Surrogate-model predictions

{"formula": "rutile TiO2", "case": "Ag_Ti-B_Ti complex", "xc": "ML-predicted HSE06", "binding energy (attraction positive) for Ag_Ti(-3) + B_Ti(-1) → Ag_Ti–B_Ti(-4) [eV]": 0.19}
{"formula": "β-Ga2O3", "case": "Co atom at an interstitial site next to a F atom at an interstitial site", "xc": "ML-HSE06", "pair binding energy at total charge +1 [eV]": 1.12}
{"formula": "cubic GaAs", "case": "In substituting for Ga paired with the Nb-on-Ga substitution at nearest-neighbour distance", "xc": "ML-HSE06", "binding energy of the pair in charge state 0 [eV]": 0.06}
{"formula": "AlN", "sg": "P63mc", "case": "O migration by the vacancy mechanism, wurtzite, on N's site, paired with a vacancy of N, charge 0", "xc": "ML-r2SCAN", "migration energy [eV]": 4.92}
{"formula": "Al2O3", "sg": "R-3c", "case": "P interstitial with charge +1, corundum", "xc": "surrogate HSE06", "migration barrier [eV]": 1.92}
{"formula": "hexagonal La2O3", "sg": "P-3m1", "case": "C replacing a La atom paired with Sr on the La site", "xc": "ML-HSE06", "charge-conserving binding energy for C_La(+3) + Sr_La(0) → C_La–Sr_La(+3) [eV]": 0.91}
{"formula": "baddeleyite-type HfO2", "case": "nearest-neighbor pair of an O interstitial and a V_Hf vacancy", "xc": "ML-estimated HSE06", "remark": "shallow levels aren't counted", "ε(0/-2) above the valence band maximum [eV]": 1.98}
{"formula": "silicon", "case": "complex of Al in place of one Si atom and Pd in place of one Si atom", "xc": "ML-estimated HSE06", "remark": "shallow levels aren't counted", "CBM-referenced depth of ε(0/-1) [eV]": 0.45}
{"formula": "wurtzite GaN", "case": "I substituting for N next to an extra, interstitial Cr atom", "xc": "surrogate HSE06", "binding energy (attraction positive) for I_N(+2) + Cr_i(+3) → I_N–Cr_i(+5) [eV]": -2.16}
{"formula": "diamond", "case": "Sn on C's site next to interstitial F", "xc": "ML-estimated HSE06", "remark": "shallow levels aren't counted", "thermodynamic charge transition level (0/-1) from the valence band [eV]": 1}
{"formula": "monoclinic ZrO2", "sg": "P21/c", "case": "one S atom in place of a host O atom and the Zr monovacancy side by side", "xc": "ML-predicted HSE06", "binding energy (positive if they attract) (S_O(0) + v_Zr(-4) → S_O–v_Zr(-4)) [eV]": 1.66}
{"formula": "bixbyite In2O3", "sg": "Ia-3", "case": "F_O-O_i pair", "xc": "ML-estimated HSE06", "remark": "shallow levels aren't counted", "E(+1/-1) − E_VBM [eV]": 1.63}
{"formula": "crystalline InGaZnO4, with Ga and Zn ordered in rows", "case": "interstitial Zn atom and P occupying one O site on neighbouring sites", "xc": "surrogate HSE06", "remark": "shallow levels aren't counted", "ε(+5/+3) − E_V [eV]": 0.79}
{"formula": "HfZrO4", "sg": "Pc", "case": "C-on-O substitution and the B-on-Zr substitution side by side, an ordered alloy", "xc": "ML-HSE06", "binding energy (positive if they attract) (Fermi level at the conduction band's bottom) [eV]": 0.02}
{"formula": "GaSb-I", "case": "nearest-neighbor pair of interstitial Ni and substitutional La on the Ga sublattice", "xc": "ML-HSE06", "binding energy in the neutral charge state [eV]": 0.11}
{"formula": "low quartz (SiO2)", "case": "sodium on the silicon site paired with sulfur replacing an oxygen atom", "xc": "ML-predicted HSE06", "remark": "shallow levels aren't counted", "transition level below conduction band (+1/-1) [eV]": 5.04}
{"formula": "Y3Al5O12", "case": "Sn(i)^+4, garnet", "xc": "estimated r2SCAN", "migration energy [eV]": 1.67}
{"formula": "Ge-I", "case": "Cu at an interstitial site and one Be atom in an interstitial position side by side", "xc": "ML-HSE06", "binding energy, neutral complex from neutral partners [eV]": 0.62}
{"formula": "alpha-quartz GeO2", "sg": "P3121", "case": "B_Ge-Cu_i complex", "xc": "ML-HSE06", "remark": "shallow levels aren't counted", "transition level for +2/+1 relative to the VBM [eV]": 0.26}
{"formula": "YF3", "sg": "Pnma", "case": "Zr atom at an interstitial site, q = +2, orthorhombic", "xc": "ML-r2SCAN", "migration barrier [eV]": 1.67}
{"formula": "rutile SnO2", "case": "B occupying one Sn site immediately neighbouring the V_Sn defect", "xc": "surrogate HSE06", "binding energy in the neutral charge state [eV]": 1.62}
{"formula": "CuAu-I ordered InGaAs2", "sg": "P-4m2", "case": "Ag on the In site next to a Ge atom occupying an In site, an ordered alloy", "xc": "ML-HSE06", "association energy for Ag_In(-1) + Ge_In(+1) → Ag_In–Ge_In(0) [eV]": 0.33}
{"formula": "zinc-blende InP", "sg": "F-43m", "case": "complex of substitutional B on the In sublattice and O on the P site", "xc": "estimated HSE06", "remark": "shallow levels aren't counted", "E_C − ε(+1/0) [eV]": 0.13}
{"formula": "Cu2O", "case": "+4 state of the C interstitial, cuprite", "xc": "ML-r2SCAN", "hopping barrier for long-range diffusion [eV]": 1.21}
{"formula": "β-Si3N4", "case": "Ti on the Si sublattice directly beside the Sr_Si substitutional defect", "xc": "ML-HSE06", "remark": "shallow levels aren't counted", "transition level above valence band (+1/0) [eV]": 0.5}
{"formula": "wurtzite BeO", "case": "Br on O's site next to Ti on Be's site", "xc": "ML-HSE06", "binding energy for Br_O(-1) + Ti_Be(-1) → Br_O–Ti_Be(-2) [eV]": 2.05}
{"formula": "SrTiO3", "sg": "I4/mcm", "case": "N_O–V_O complex carrying total charge +3, tetragonal", "xc": "ML-r2SCAN", "rate-limiting migration barrier [eV]": 0.99}
{"formula": "zinc-blende ZnSe", "case": "I_Se–V_Se complex [+1]", "xc": "estimated r2SCAN", "activation energy for migration [eV]": 2.25}
{"formula": "ZnTe", "case": "Ta_int^+2, zinc-blende", "xc": "surrogate r2SCAN", "migration barrier [eV]": 1.17}
{"formula": "wurtzite ZnO", "case": "complex of Br on the O site and N on the O site", "xc": "ML-predicted HSE06", "energy released by the reaction Br_O(+1) + N_O(-1) → Br_O–N_O(0) [eV]": 0.51}
{"formula": "zinc-blende SiGe", "sg": "F-43m", "case": "Be on Ge's site next to a vacancy of Si, an ordered alloy", "xc": "ML-estimated HSE06", "neutral complex dissociation energy [eV]": 1.49}
{"formula": "Pt", "sg": "Fm-3m", "case": "Co migration by the vacancy mechanism, fcc, on Pt's site, paired with a vacancy of Pt", "xc": "ML-predicted r2SCAN", "activation energy for migration [eV]": 1.28}